## Mo₂Ba₃Se₄ (C2)
ML-r2SCAN results
crystal density: 5.61 g/cc

## ZrPt3 (P63/mmc)
ML-r2SCAN results
remark: probably metallic, and in good metals electrons carry most of the heat
amorphous limit of the lattice thermal conductivity: 0.828 W m⁻¹ K⁻¹